{"formula": "ScMnSbO6", "sg": "P312", "case": "at 300 K", "xc": "ML-r2SCAN+U", "lattice thermal conductivity in 100 nm grains [W/(m K)]": 8.8}